These calculated values have been blurred a little, so none is exact

According to approximate HSE06 hybrid DFT, Ca on Zr's site next to Ti on Zr's site in monoclinic ZrO2 (space group P21/c) (remark: the host may rearrange around Ca_Zr–Ti_Zr(0)) has a transition level above valence band (0/-2) of 1.59 eV. At the approximate HSE06 hybrid DFT level, a Be substitutional on Ga (BeGa) in monoclinic Ga2O3 shows a transition level above valence band (0/-1) of 1.25 eV.